tetragonal O2 Te1 Y2(118) surface in I4/mmm by ML-r²SCAN+rVV10 -> IP 4.0 eV
monoclinic Ca5 Hf2 N6(11-1) surface in C2/m by ML-r²SCAN -> IP 2.7 eV
KLiCa4Sb2O2 in P4/mmm, (100) surface by ML-r²SCAN+rVV10 -> IP 2.1 eV
tetragonal C$_8$H$_{24}$N$_2$O$_4$S(201) surface in P4$_2$/nmc by ML-r²SCAN -> IP 5.3 eV
cubic Al4 S21 Sn8(110) surface in Fm-3m by ML-r²SCAN -> IP 5.9 eV
monoclinic Al1 Bi1 O6 Sr2(010) surface in Pc by ML-r²SCAN -> IP 6.2 eV
orthorhombic Cs1 Na2 O4 Rb1 Ti1(121) surface in Ima2 by ML-r²SCAN+rVV10 -> IP 3.2 eV
monoclinic As2 Ga1 Ge2 Li1 Si5(100) surface in P2$_1$/m by ML-r²SCAN+rVV10 -> IP 3.8 eV
rhombohedral H12 Ir1 Na1 Ni1 Y2(11-20) surface in R3m by ML-r²SCAN -> IP 5.2 eV
chalcopyrite-type LiPN$_2$(110) surface by ML-r²SCAN -> IP 6.3 eV
monoclinic Mn3 O14 P4 Sr1(010) surface in P2$_1$/c by ML-r²SCAN+U -> IP 6.3 eV
hexagonal B1 C3 Ga3(11-20) surface in P6$_3$cm by ML-r²SCAN -> IP 4.9 eV
SnGeF6 in R-3, (01-12) surface by ML-r²SCAN -> IP 8.2 eV
Tl12Si5O16 in C2, (110) surface by ML-r²SCAN -> IP 5.0 eV
LiN(PO4)(OH) in Cc, (201) surface by ML-r²SCAN -> IP 7.5 eV
trigonal Na2 O4 W1(0001) surface in P-3m1 by ML-r²SCAN -> IP 6.4 eV